At the ML-DFT (r2SCAN) level, monoclinic La2 Sc1 Se9 Y3 (space group P2₁) shows an ε∞ (r2SCAN) of 7.86.
At the ML-r2SCAN+rVV10 level, a dilute Au solute in C (space group P63/mmc) shows a dissolution energy from the elemental solute of 7.25 eV.
At the ML-HSE06 on a learned potential's paths level, oxygen vacancy hopping in cubic Gd2 O7 Si2 (space group Fd3̄m) (ion charge: -2, path: the easiest) shows a migration energy of 0.63 eV.
At the ML-HSE06+SOC level, the cadmium selenide/AlSb₀.₆₈₇₅As₀.₃₁₂₅ heterojunction, strained to GaSb (110) (remark: this method failed a lab check) shows a hole barrier from CdSe into AlAs₀.₃₁₂₅Sb₀.₆₈₇₅ of -1.12 eV.
According to ML-DFT (r2SCAN), a-SiO₂–GeO₂–P₂O₅ (57.8 mol% SiO₂, 35.3 mol% GeO₂, 7 mol% P₂O₅) (remark: a learned potential made the glass) has a static relative permittivity εr of 4.56.
At the ML-r2SCAN, quasi-harmonic to first order level, PdSiSe (space group P213) shows an αV/3 at 300 K (r2SCAN) of 7.8 10⁻⁶/K.
At the ML-r2SCAN+rVV10 level, a-Si₀.₆₁Al₀.₃₃Y₀.₀₆O₁.₀₄N₀.₅₁ (remark: a learned potential made the glass) shows a ΔE_form of -2.40 eV/atom.
According to ML-DFT (r2SCAN), rhombohedral Ag2 Ga2 La1 Sc2 (space group R3̄m) has a formation enthalpy of -0.47 eV/atom.
At the ML-DFT (r2SCAN) level, the (150) facet of orthorhombic B1 Mg1 Ta1 (space group Cmcm) shows a work function φ of 4.17 eV.
At the ML-r2SCAN+rVV10 with HSE06 band edges level, monolayer SnSe on TaS2 (remark: this method failed a lab check) shows an n-type Schottky barrier height of 1.57 eV.
At the ML-r2SCAN+rVV10 level, Fm-3m PbSe(100) on F-43m ZnSe(110) (remark: this method failed a lab check) shows a work of separation (WoS) of 0.35 J m⁻².
At the ML-DFT (r2SCAN) level, hexagonal Cs2 F6 Te1 (space group P6₃mc) shows an estimated band gap of 4.98 eV.
At the ML-DFT (r2SCAN) level, MnGaPd4Rh4 (space group C2/c) shows a bulk modulus B of 200 GPa.
According to ML-DFT (r2SCAN), trigonal Al3 C3 Ge3 Ni5 Ti6 (space group P3̄) has a bulk resistivity at room temperature of 69 μΩ·cm.
According to ML-DFT (r2SCAN), monoclinic Fe1 P8 Ru1 (space group C2/c) has a direction-averaged coefficient of linear thermal expansion (CLTE) at 300 K of 5.9 10⁻⁶/K.
At the ML model of a dielectric-dependent hybrid+SOC level, the Pb₀.₅Ba₀.₅TiO₃/CaTi₀.₅Hf₀.₅O₃ heterojunction, strained to LSAT (001) (remark: this method failed a lab check) shows a hole barrier from Ba₀.₅Pb₀.₅TiO₃ into CaHf₀.₅Ti₀.₅O₃ of 1.41 eV.